To the reader: each result here is what a machine-learned model estimates the named functional would give, not a calculation or measurement. Some random noise has been added.

Question: For IrO2(101) (rutile structure) covered first with 12.2 S atoms per square nanometre and then with Ir(001) (remark: not checked against measurements), what is the impurity-modified work of separation in estimated r2SCAN? Answer: 0.6 J/m².
For reference, the estimated r2SCAN+rVV10 relaxed separation work (lower of the values for leaving the impurity on the film or on the substrate) for the interface between Ag(001) and SnO2(101) (rutile structure) containing 9.2e14 atoms/cm² of C (remark: this method failed a lab check: a work of adhesion's change between two substrates) is 0.87 J/m².
Method: estimated r2SCAN+rVV10; property: relaxed interfacial work of separation; structure: Nb(110) on NaCl(110) (rock salt structure) with 4.6 atoms/nm² of H where the two meet (remark: this method failed a lab check: a work of adhesion's change between two substrates); value: 0.7 J/m².
The estimated r2SCAN+rVV10 number for the impurity-modified work of separation of Au(111) on PdSi(111) (MnP structure) with Cl at an areal density of 13.5 nm^-2 between them (remark: this method has passed no lab check, and failed one on pairs that react) is about 1.7 J/m2.
Result for a film of Cu(111) on Ti2N(111) (anti-rutile structure) with 1/4 ML of O at the interface (remark: not checked against measurements), estimated r2SCAN level, film-substrate work of separation (including relaxation, with the impurity remaining on the surface where it is more stable): 0.9 J/m2.
The work of separation (relaxed, with the impurity staying on whichever surface gives the lower energy) obtained with estimated r2SCAN for the Cu(111)-on-B2O3(01-11) (trigonal boria structure) interface carrying N at 6.4 atoms per nm² (remark: not checked against measurements) is about 0.2 J/m2.
The short answer is that the estimated r2SCAN+rVV10 relaxed work of adhesion for the Mo(110)/LaScO3(001) (orthorhombic perovskite structure) boundary decorated with O at 1 monolayer coverage (remark: this method failed a lab check: a work of adhesion's change between two substrates) is 1.2 J/m2.
Estimated r2SCAN puts the relaxed interfacial work of separation for B-ended HfB2(0001) (aluminium diboride structure) coated with Sn(100), with 6.9 atoms/nm² of O at the boundary (remark: not checked against measurements) at 0.9 J/m2.
